Values estimated by a neural network for known or invented materials (not calculations):

Compound  Space group  System  Theory  Remark  Result
GeO2  P3_121, No. 152  P(Ge) defect  ML-PBE0  further charges may be stable  transition level above valence band (+1/0) 5.7 eV
Ca2LaNbO6  Pc  W on Nb's site  ML-DFT-HSE06  further charges may be stable  transition level above valence band (+1/0) 3.9 eV
Ga4HgSb4Te4Zn3  Pm, No. 6  -  ML-r²SCAN+rVV10  -  bulk modulus 52 GPa
a-Nd0.5Si0.5O1.07N0.46 in contact with GaSb  -  -  ML-r²SCAN with hybrid band edges  a learned potential made the glass; this method failed a lab check; 4f levels left out  electron barrier 2.3 eV
Ba2La2O5  C2/m, No. 12  K(Ba) defect  ML-DD-RSH-CAM  further charges may be stable  transition level above valence band (+1/0) 1.2 eV
amorphous As32S21Te47  -  -  an ML model of a learned potential  -  density 4.8 g/cm³
amorphous Si66Al34 oxynitride with 12% N  -  -  ML-DFT-r2SCAN  a learned potential made the glass  static dielectric constant 5.5
Fm-3m KF(100) on R-3m Al4C3(0001)  -  -  ML-r²SCAN+rVV10 with HSE06 band edges  -  valence offset (film less substrate) -5.6 eV
Ca3CoIrO6  R-3c, No. 167  at T = 300 K  ML-DFT-r2SCAN  -  isotopically pure lattice thermal conductivity 2.6 W/(m K)
a-Ga2O3-ZrO2-Al2O3 (37.4 mol% ZrO2 and 7.3 mol% Al2O3, balance Ga2O3)  -  -  ML-r²SCAN with HSE06's shift  a learned potential made the glass; this method failed a lab check  estimated Tauc gap 4.4 eV
a-Zn0.59Sn0.25Ge0.16O1.41  -  -  ML-r²SCAN+rVV10  a learned potential made the glass  Young's modulus 100 GPa
YHf3N5  R3  O on N's site  ML-DFT-HSE06  further charges may be stable  transition level above valence band (+1/0) 2.1 eV
BiNaSe2  R-3m, No. 166  -  ML-DFT-r2SCAN  -  formation energy -0.9 eV per atom
Al4LaRhSi2Y  R-3m, No. 166  -  ML-DFT-r2SCAN  -  estimated band gap 0.0 eV
Al8Fe2LaW  P4/mmm, No. 123  -  ML-DFT-r2SCAN  -  estimated band gap 0.0 eV
Mg4BeO5  C2/m  (001) surface  ML-r²SCAN+rVV10  -  surface energy 1.6 J/m²
In0.1875Al0.3125Ga0.5P/In0.5625Al0.3125Ga0.125P on GaAs(001)  -  -  ML-HSE06 with spin–orbit coupling  this method failed a lab check  hole barrier from the first layer into the second 0.1 eV
AgSrNbO4  C2/m  -  ML-r²SCAN+U  -  bulk modulus 74 GPa
NbO8RhSr4  Cmmm, No. 65  V(O) defect  ML-DFT-HSE06  further charges may be stable  transition level above valence band (+1/0) 1.5 eV
Fe10Cu2Si6Pt9Au3  Cm  -  ML-DFT-r2SCAN  -  shear modulus 47 GPa
BeGa2Rb3Se8Ta (101) surface  P-1, No. 2  -  ML-DFT-r2SCAN  -  ionization energy 4.9 eV
amorphous Ta0.8Sn0.2O2.4 on Ga2AsP  -  -  ML-r²SCAN with hybrid band edges  a learned potential made the glass; this method failed a lab check  electron barrier 0.7 eV
a-Ta0.79Al0.21O2.29  -  -  ML-r²SCAN with HSE06's shift  a learned potential made the glass; this method failed a lab check  estimated Tauc gap 4.8 eV
a-Ge4S82Si14  -  -  an ML model of a learned potential  -  density 1.9 g/cm³
Al2BFe6  Fm-3m, No. 225  neutral V(Fe) defect, Fe-rich conditions  ML-DFT-r2SCAN  -  formation energy 1.2 eV
LiHo2S4  Fd-3m  -  ML-DFT-r2SCAN  -  bulk modulus 51 GPa
ScAl3N4(010) [wurtzite (11-20)] deposited on IrF3(0001)  -  -  ML-r²SCAN+rVV10 with HSE06 band edges  -  valence offset (film less substrate) -0.1 eV
Bi3Ga5O12  Ia-3d  Ni on O's site, in the growth that favours it most  ML-r²SCAN with HSE06 band edges  further charges may be stable  formation energy with Fermi level in mid gap 3.8 eV
MnNpO5Sr  P-1, No. 2  -  ML-r²SCAN+U  -  estimated band gap 1.0 eV
BaPdSb (0001) surface  P6_3/mmc, No. 194  -  ML-RPBE  -  adsorption energy of H by RPBE -0.1 eV
Mo3Nb3Si2  R-3m, No. 166  -  ML-DFT-r2SCAN  -  bulk modulus 228 GPa
β-Al0.75In0.5Ga0.75O3/β-Al0.25In0.5Ga1.25O3 on β-Ga2O3(−201)  -  -  an ML model of a dielectric-dependent hybrid with spin–orbit coupling  this method failed a lab check  hole barrier from the first layer into the second -0.1 eV